Properties predicted by machine learning (not calculations)

an ML model of a dielectric-dependent hybrid + spin-orbit coupling run on β-Al1.5In0.25Ga0.25O3/β-AlIn0.5Ga0.5O3 interface, (010) orientation, at the in-plane lattice constant of β-AlGaO3 (remark: this method failed a lab check) finished: VBM of β-Al1.5In0.25Ga0.25O3 relative to β-AlIn0.5Ga0.5O3 = -0.2 eV